Estimates, from a fitted model

For each compound: ML-estimated atomic volume [Å³ per atom]; ML-estimated θ_D [K]
Y2Ir = 24.6 200
Mn2GaB2 = 9.61 560
Mn0.3Fe0.7B2 = 7.74 770
TbTlRh3 = 17.51 250
C2/c Li4RuTe13H2N6 = 21.4 200
Mn2P3Br = 17.99 350
YbSn4 = 26.6 190
Pnma EuInNi = 22.2 210
C3H15Ge9S = 13.70 260
Mg2Sb3Sm3Te14 = 30.8 180
InCoO3 = 10.30 470
CuH16C6N6Se12 = 15.36 190
Fe0.9Co0.1Te2 = 21.7 310
GaAsPd5 = 15.05 320
SrAl2SiN2O3 = 12.41 600
P21/c Sb3H9Br3N4O4 = 14.25 210
Na3Fe2Mo5S16 = 20.6 260
ZnSiTe3 = 29.6 190
Ag3O4Pd2 = 13.17 210
Ba3Ag2Si2Se8 = 27.3 200
Fe5P8 = 12.65 710
Tl2CrH6C16Cl8O4 = 17.02 190
Hf2Sb4Te3Se7 = 27.8 180
K5Sn2Au = 38.1 160
SrGaHO2 = 13.44 360
SiH10N4O4 = 8.35 400
Sn0.05Pb0.9Se0.95S0.1 = 28.4 170
GaBiSeCl4 = 28.9 160
Dy6MnSb2 = 27.1 220
I-43d Rb3(NH3)4F3 = 11.91 290
Nb0.25Mn0.75B2 = 8.19 840
Rb3Na2SiSb3 = 35.0 160